ML-r²SCAN gives SmNb2Ge2H4 in P3m1 a bulk elastic modulus of 127 GPa. an ML model of the study of adsorption in HSE06 (starting from r2SCAN's structures) gives a (11-20)-oriented Mo12N13 surface in P63/m a DFT-HSE06 adsorption energy of atomic hydrogen of -1.03 eV. ML-r²SCAN gives Y4Al2O4S5 in P1 (remark: without LO-TO splitting) a top zone-centre optical mode of 723 cm⁻¹. ML-HSE06 + spin-orbit coupling gives the In0.5Al0.125Ga0.375As/In0.1875Ga0.8125As0.75Sb0.25 heterojunction on AlP0.375Sb0.625(110) (remark: this method failed a lab check) a conduction band discontinuity ΔE_c (positive if higher in In0.1875Ga0.8125As0.75Sb0.25) of 0.04 eV. ML-r²SCAN predicts that the c-BN(110)–ScRu interface has an energy per unit interface area of 2.58 J/m2. ML-r2SCAN+rVV10 with HSE06 band edges gives P42/nmc Zn3P2(001) on I41/a BaWO4(001) a valence band discontinuity ΔE_v (positive if higher in Zn3P2) of 4.95 eV. ML-r2SCAN+rVV10 gives Rb2SnBr6 in Fm-3m a formation enthalpy of -1.40 eV per atom. ML-r2SCAN and r2SCAN+rVV10 predicts that MgBeGa2Hg2S7 in P1 has a static ε_r of 10.8. ML-r2SCAN+rVV10 gives Si6H3Br3O2 in P212121 an electron effective mass m* of 1.65 m_0. ML-r2SCAN+rVV10 predicts that amorphous tellurium silicon oxide (Te0.75Si0.25O2) (remark: a learned potential made the glass) has an energy of formation ΔE_f of -1.52 eV per atom. ML-r2SCAN and r2SCAN+rVV10 predicts that ordered CaTe0.5S0.5 in R-3m has a static ε_r of 11.7. ML-r²SCAN predicts that Lu2Cr6B6O3 in P42/mnm has a bulk elastic modulus of 202 GPa. ML-r²SCAN gives amorphous calcium silicon bismuth oxide (Si/(Ca+Si+Bi) = 0.29, Bi/(Ca+Si+Bi) = 0.07) (remark: a learned potential made the glass) a DC dielectric constant of 11.8. ML-HSE06 + spin-orbit coupling predicts that the In0.1875Ga0.8125As0.6875Sb0.3125/In0.1875Ga0.8125As0.5625Sb0.4375 heterojunction on GaAs(110) (remark: this method failed a lab check) has a conduction band discontinuity ΔE_c (positive if higher in In0.1875Ga0.8125As0.5625Sb0.4375) of 0.02 eV. ML-r2SCAN+rVV10 gives amorphous aluminum tantalum oxide (Al0.94Ta0.06O1.56) (remark: a learned potential made the glass) an energy of formation ΔE_f of -3.21 eV per atom. ML-r²SCAN gives the H-terminated diamond(100)–LaPt5 interface an energy per unit interface area of 1.57 J/m2. ML-r²SCAN predicts that a crystalline RuPbC2/amorphous ZrO2 gate stack (remark: a learned potential made the glass; this method failed a lab check) has an effective work function of the metal on the dielectric of 4.18 eV. ML-r²SCAN predicts that a (10-10)-oriented CaAu5 surface in P6/mmm has a surface energy of 0.86 J/m2. ML-r²SCAN predicts that Sr8Mg in I4/mmm has an estimated E_g of 0.00 eV. ML-r2SCAN+D3 predicts that a-S-Co-Ge-Ga (19 at.% Co, 18 at.% Ge and 15 at.% Ga, balance S) (remark: a learned potential made the glass) has an estimated energy gap excluding band tails of 1.95 eV. ML-r²SCAN predicts that a neutral Al vacancy in Al10Si5Te3Se2 in Cmcm (Al-rich) has a formation energy of 2.06 eV. ML-r2SCAN+rVV10 with HSE06 band edges gives the Ag(100)/ZnGa2S4(100) interface (remark: this method failed a lab check) a Schottky barrier to the conduction band of 1.62 eV. ML-r²SCAN gives an InRu/amorphous HfO2 gate stack (remark: a learned potential made the glass) an unrelaxed work of separation of 0.51 J/m2. ML-r2SCAN+rVV10 gives Ba3Ag2Se4 in C2/m (remark: without LO-TO splitting) a top zone-centre optical mode of 163 cm⁻¹. ML-r²SCAN predicts that ZnTiO3 in R-3 (temperature: 300) has a directionally averaged lattice thermal conductivity κ_l at 300 K for a monoisotopic composition (Peierls–Boltzmann equation, r2SCAN) of 5.9 W m⁻¹ K⁻¹. ML-r²SCAN gives a dilute Yb solute in fcc Al a solution enthalpy referenced to the pure solute element of -0.10 eV. ML-HSE predicts that Zn3OF5 in P21 has an estimated E_g of 3.69 eV. ML-r²SCAN predicts that In3Mg3N in Fd-3m has a bulk elastic modulus of 62 GPa. an ML model of the study of a defect (r2SCAN+rVV10, against HSE06's band edges) gives H in an interstitial position (H_i) in ordered BiTe0.5Se2.5 in P-1 (remark: further charges may be stable) a defect formation energy for a midgap Fermi level, minimized over the allowed atomic chemical potentials of 0.83 eV. ML-r2SCAN with HSE06 band edges predicts that Ga on the Ca site (Ga_Ca) in Ca2InGaO5 in Cmc21 (remark: further charges may be stable) has a (0/-1) level relative to the valence band maximum of 3.54 eV. ML-r2SCAN+rVV10 with HSE06 band edges predicts that 1L BiOI/Rh(110) (remark: this method failed a lab check) has a Schottky barrier to the conduction band of -0.43 eV. ML-r2SCAN, quasi-harmonic to first order predicts that CaPtO3 in Cmcm has an average linear CTE at 300 K (r2SCAN) of 7.5 10⁻⁶/K.